RbCo4GaO8 (R-3c, rhombohedral) by ML-r²SCAN+U => elastic modulus 178 GPa
Sr2Sc2O2S3 (C2/m, monoclinic), at 300 K by ML-r²SCAN => phonon thermal conductivity for a grain size of 100 nm 3.00 W/(m·K)
PtAu2In (P4/mmm, tetragonal) by ML-r²SCAN => B 160 GPa
F-43m GaP(110) on I-42m Cu2CdSnTe4(001) by ML-r²SCAN+rVV10 with HSE06 band edges => conduction band offset of GaP with respect to Cu2CdSnTe4 0.92 eV
Ga7BN8 (Cm), Au on Ga's site by ML-r²SCAN, against HSE06's band edges => distance of the deepest charge transition level from the closer band edge 1.49 eV
Au(111) on NbB(111) (CrB structure) by ML-r²SCAN+rVV10 (remark: this method failed a lab check) => W_ad (capped at 2γ_metal) 2.43 J m⁻²
Sn2PF (P2_1/m, monoclinic) by ML-r²SCAN + SOC => magnitude of the valence-band spin splitting 0.00 meV
CaZrIr (P4/nmm, tetragonal) by ML-r²SCAN => localised surface plasmon Q factor (−ε_1/ε_2) for 633 nm light 0.09
Hf2Cu18Ni3Ge3Se2S24 (Pmmm, orthorhombic) by ML-r²SCAN+rVV10 => elastic stiffness C12 60 GPa
Yb2Ni12P7 (Pcca, orthorhombic) by ML-r²SCAN => net magnetization 0.023 T
Ag8MnHf4O4(PO4)7 (P1), at 300 K by ML-r²SCAN => thermal diffusivity α (lattice only) 0.339 mm²/s
Si2H6PONSCl2 (P-1) by ML-r²SCAN => bandgap (r2SCAN, SOC not included) 4.50 eV